Surrogate-model predictions:

At the ML-DFT (r2SCAN) level, FeRe3Pd2 [Immm] shows an estimated energy band gap of 0.00 eV. According to ML-r²SCAN+rVV10 with HSE06 band edges, As substituting for Si in SiSe2 (silicon diselenide) [P21/c, no. 14] (remark: further charges may be stable) has an acceptor level (-/0) above Ev of 1.66 eV. At the ML-r²SCAN+rVV10 on a learned potential's paths level, Sb migration by the interstitial mechanism in Ta5Nb6Sb [Immm] (path: the easiest) shows a migration barrier of 0.77 eV. According to ML-r²SCAN+rVV10, amorphous As13Nb87 alloy (remark: a learned potential made the glass) has a Young's modulus of 124 GPa. According to ML-r²SCAN+rVV10, a-In0.69Zn0.16W0.15O1.645 (remark: a learned potential made the glass) has a mass density (ρ) of 6.86 g/cm^3. At the ML-DFT (r2SCAN) level, Cu2AgGe3Mo6O3 [Pnma, no. 62] shows a formation energy of -0.60 eV/atom. According to ML-DFT (r2SCAN), the (213) surface plane of ZnMn2Co [Fm-3m, no. 225] has an E_surf of 1.94 J m-2. At the ML-DFT (r2SCAN) level, InAlAs2(110) with an AuPb3 overlayer shows an interfacial energy of 0.56 J m-2.